Estimated by a model fitted to DFT

V3Si (110)/Nb2Se (001) junction by estimated r²SCAN+rVV10 -> work per unit area to separate the interface into two free surfaces 2.93 J m-2
YGa2 (11-20)/Cu3Al (021) junction by estimated r²SCAN+rVV10 -> work per unit area to separate the interface into two free surfaces 2.53 J m-2
TaGe2 (0001)/NiSi (001) junction by estimated r²SCAN+rVV10 -> work per unit area to separate the interface into two free surfaces 2.74 J m-2
MnAs (10-10)/ZrB2 (10-11) junction by estimated r²SCAN+rVV10 -> work per unit area to separate the interface into two free surfaces 2.07 J m-2
P63/mmc Ti3SiC2(0001) on F-43m CdS(111)A by estimated r²SCAN+rVV10 (remark: this method failed a lab check: work of separation) -> work per unit area to separate the interface into two free surfaces 3.55 J m-2
Pm-3m TmTl(110) on Pnma Co2Si(100) by estimated r²SCAN+rVV10 -> work per unit area to separate the interface into two free surfaces 3.49 J m-2
CuSe2 (101)/RuAl (100) junction by estimated r²SCAN+rVV10 -> work per unit area to separate the interface into two free surfaces 4.05 J m-2
Co3O4 (110)/BAsO4 (100) junction by estimated r²SCAN+rVV10 -> work per unit area to separate the interface into two free surfaces 0.98 J m-2
Bi (01-12)/ZnCN2 (110) junction by estimated r²SCAN+rVV10 (remark: this method failed a lab check: work of separation) -> work per unit area to separate the interface into two free surfaces 0.33 J m-2
Ba2ZnSb2 (011)/hexagonal MoS2 (0001) junction by estimated r²SCAN+rVV10 -> work per unit area to separate the interface into two free surfaces 0.38 J m-2
TiB (101)/IrGe4 (10-10) junction by estimated r²SCAN+rVV10 -> work per unit area to separate the interface into two free surfaces 4.25 J m-2
Ima2 Sr2In2O5(100) on Fd-3m ZnGa2O4(100) by estimated r²SCAN+rVV10 -> work per unit area to separate the interface into two free surfaces 3.17 J m-2